Neural-network predictions (not calculations).

Compound	Symmetry	Case	Functional	Remark	Result
SrLa5In2Ga6Pt2	P2/m	-	ML-r2SCAN meta-GGA	-	resistivity times mean free path 29.9 ×10⁻¹⁶ Ω m²
MgSc2O4	P4122	-	ML-HSE06 hybrid DFT	-	refractive index 1.88
interface of GaSb0.5As0.5 with AlSb0.0625As0.9375, coherently strained to (110)-oriented MgS0.8125Te0.1875	-	-	ML-HSE06 + SOC	-	estimated first layer's gap 0.77 eV
Ca6Al	C2/m	-	ML-r2SCAN meta-GGA	-	plasmonic quality −ε1/ε2 at 633 nm 1.50
Sr2MgPt3Ge4	P-4m2	-	ML-r2SCAN meta-GGA	-	interband ε2 (2 eV) 10.5
SrYAgSe2S	P-42_1m	-	ML-r2SCAN meta-GGA	-	highest phonon frequency 279 cm-1
La3Ge2Au3Se9	P2_1	at 300 K	ML-r2SCAN+rVV10	-	isochoric heat capacity 1.53 MJ/(m³ K)
Ca6ZnTl	P4/mmm	-	ML-r2SCAN meta-GGA	-	interband ε2 (0.75 eV) 39.3
silver zinc indium sulfide AgZn3InS5	P1	H at an interstitial site (H_i), in the growth that favours it most	ML-r2SCAN with HSE06 band edges	further charges may be stable	formation energy with Fermi level at valence band top (charge -1) 3.95 eV
Ta-V compound Ta7V6	R-3m	-	ML-r2SCAN meta-GGA	-	interband ε2 (5 eV) 12.5
Sr-La-Rh compound SrLaRh4	F-43m	-	ML-r2SCAN meta-GGA	-	wavelength (dip in reflectance) 476 nm
Mg-Zn-Pd compound MgZn10Pd2	Cmmm	-	ML-r2SCAN meta-GGA	-	plasmonic quality −ε1/ε2 at 633 nm 0.98
Sr3TaGaPo2O11	Pmmn	-	ML-r2SCAN + SOC	-	conduction spin splitting 0.0 meV
IrMn	Pm-3m	-	ML-r2SCAN meta-GGA	-	Young's modulus 308 GPa
Bi4Cu4S9	Pnma	interstitial H, in the growth that favours it most	ML-r2SCAN with HSE06 band edges	further charges may be stable	formation energy with Fermi level at valence band top (charge +1) 0.28 eV
calcium rhodium gallium silicide Ca2Rh3GaSi4	P-4m2	-	ML-r2SCAN meta-GGA	-	interband ε2 (1.25 eV) 25.8